These calculated values have been blurred a little, so none is exact

At the approximate HSE06 level, scandium substituting for silicon next to a vacancy on the silicon site in 4H-SiC (remark: Sc_Si–v_Si(-2) can rearrange into a lower defect; Sc_Si–v_Si can rearrange into a lower defect; v_Si can rearrange into a lower defect) shows a charge-conserving binding energy for Sc_Si(-1) + v_Si(-1) → Sc_Si–v_Si(-2) of -0.78 eV.
At the approximate HSE06 level, substitutional Mn on the Ga site immediately neighbouring Li occupying one Ga site in hexagonal GaN shows an equilibrium binding energy at the conduction band's bottom of -0.77 eV.
At the approximate HSE06 level, a H interstitial next to an extra, interstitial H atom in α-quartz SiO2 (remark: the host may rearrange around H_i–H_i(-2)) shows an association energy for H_i(-1) + H_i(-1) → H_i–H_i(-2) of -0.36 eV.
According to approximate HSE06, Y on Hf's site next to interstitial F in monoclinic HfO2 (remark: Y_Hf–F_i(0) can rearrange into a lower defect; the host may rearrange around Y_Hf–F_i(0); Y_Hf–F_i can rearrange into a lower defect; F_i(+1) can rearrange into a lower defect; F_i can rearrange into a lower defect) has a reaction energy gain for Y_Hf(-1) + F_i(+1) → Y_Hf–F_i(0) of 0.67 eV.